Machine-learning estimates, not calculations

ML-HSE run on baddeleyite (zirconium dioxide), defect pair of a Sr substitutional on Zr and a vanadium interstitial (remark: shallow levels aren't counted) finished: E(−2/−3) - E_VBM = 5.17 eV
ML-predicted HSE run on monoclinic hafnia [#14], defect pair of an I substitutional on O and a Sn substitutional on Hf (I(O)–Sn(Hf)) (remark: shallow levels aren't counted) finished: E(+5/+3) - E_VBM = 0.46 eV
estimated HSE run on theta-aluminum oxide [#12], defect pair of a Zn substitutional on Al and a Cu interstitial (Zn(Al)–Cu(i)) (remark: shallow levels aren't counted) finished: E(+1/0) - E_VBM = 2.75 eV
surrogate HSE run on MgO (magnesium oxide) [#225], defect pair of a B substitutional on Mg and a Ni interstitial (B(Mg)–Ni(i)) (remark: shallow levels aren't counted) finished: E(+2/+1) - E_VBM = 3.23 eV
ML-HSE run on 3C-SiC [F-43m], In on Si's site next to a vacancy of C (remark: shallow levels aren't counted) finished: E(+1/0) - E_VBM = 1.93 eV
estimated HSE run on C-type yttria, defect pair of a Fe substitutional on Y and a Zn substitutional on Y (Fe(Y)–Zn(Y)) (remark: shallow levels aren't counted) finished: E(+2/+1) - E_VBM = 0.62 eV
estimated HSE run on low quartz (silica), defect pair of a Cu interstitial and a native O interstitial (Cu(i)–O(i)) (remark: shallow levels aren't counted) finished: E(−1/−3) - E_VBM = 7.68 eV
surrogate HSE run on c-silicon, defect pair of a Cu interstitial and a Fe interstitial (Cu(i)–Fe(i)) (remark: shallow levels aren't counted) finished: E(+2/+1) - E_VBM = 0.29 eV
ML-estimated HSE run on hexagonal La2O3 [P-3m1], N on O's site next to Sc on La's site (remark: shallow levels aren't counted) finished: E(+4/+3) - E_VBM = 1.75 eV
ML-HSE run on cubic calcium fluoride, defect pair of a C substitutional on Ca and a Mn interstitial (C(Ca)–Mn(i)) (remark: shallow levels aren't counted) finished: E(+5/+4) - E_VBM = 2.09 eV
surrogate HSE run on wurtzite gallium nitride, defect pair of an Y substitutional on Ga and a native N interstitial (Y(Ga)–N(i)) (remark: shallow levels aren't counted) finished: E(+3/+2) - E_VBM = 0.09 eV
estimated HSE run on β-gallium(III) oxide, defect pair of a Mn substitutional on Ga and a Li interstitial (Mn(Ga)–Li(i)) (remark: shallow levels aren't counted) finished: E(+3/+2) - E_VBM = 0.24 eV